{"formula": "MnIr4 intermetallic", "sg": "R-3m, #166", "xc": "ML-r²SCAN", "predicted band-gap energy [eV]": 0.00}
{"formula": "Pd5In3/InAs(001)", "xc": "ML-r²SCAN", "energy per unit interface area [J m-2]": 0.77}
{"formula": "amorphous Y55Si36Zr9 oxide", "xc": "ML-r2SCAN+rVV10", "remark": "a learned potential made the glass", "E [GPa]": 103}
{"formula": "As1 Dy1 O4", "sg": "Imma, #74", "xc": "ML-r²SCAN", "remark": "without LO-TO splitting", "ω_max(Γ) [cm-1]": 915}
{"formula": "amorphous SiO2/HfO2 interface modified by an oxide layer of 75 at.% Ta and 25 at.% La on a cation basis", "xc": "ML-r²SCAN", "remark": "a learned potential made the glass; this method failed a lab check; the HfO2 is largely crystalline", "ΔVth [V]": -0.264}
{"formula": "Mg2Sc2S5 (magnesium scandium sulfide)", "sg": "Cm, #8", "xc": "ML-r2SCAN+rVV10", "predicted band-gap energy [eV]": 1.81}
{"formula": "LaVS4", "sg": "P1", "xc": "ML-r2SCAN+rVV10", "predicted band-gap energy [eV]": 1.03}
{"formula": "AlBe electrode on HfSiO4", "xc": "ML-r²SCAN", "remark": "a learned potential made the glass; this method failed a lab check", "effective metal work function [eV]": 3.88}
{"formula": "Mg5Rh6Si (magnesium rhodium silicide)", "sg": "Cmmm, #65", "xc": "ML-r²SCAN", "formation enthalpy [eV atom⁻¹]": -0.63}
{"formula": "BaAg2P4 (barium silver phosphide)", "sg": "Fddd, #70", "xc": "ML-r2SCAN+rVV10", "shear modulus [GPa]": 27.7}
{"formula": "Mn4Hg intermetallic", "sg": "I4/m, #87", "xc": "ML-r²SCAN", "formation enthalpy [eV atom⁻¹]": 0.03}
{"formula": "NiSi/CdS(000-1)", "xc": "ML-r²SCAN", "energy per unit interface area [J m-2]": 1.36}
{"formula": "ScRu2Ni2 intermetallic", "sg": "I4/mmm, #139", "case": "(103) facet", "xc": "ML-r²SCAN", "workfunction [eV]": 4.33}
{"formula": "single-layer PdSe2/ZrC(100)", "xc": "ML-r2SCAN+rVV10 with HSE06 band edges", "remark": "this method failed a lab check", "Schottky barrier height for electrons [eV]": 0.86}
{"formula": "ZnMo2O7 (zinc molybdenum oxide)", "sg": "P2_1, #4", "case": "Ni_Zn", "xc": "ML-r2SCAN with HSE06 band edges", "remark": "further charges may be stable", "E(0/+) - E_VBM [eV]": 1.41}
{"formula": "(010) As1 Ge1 P1 Zn1 surface", "sg": "Cc, #9", "case": "from the bulk band edges", "xc": "ML-r²SCAN", "IP [eV]": 5.20}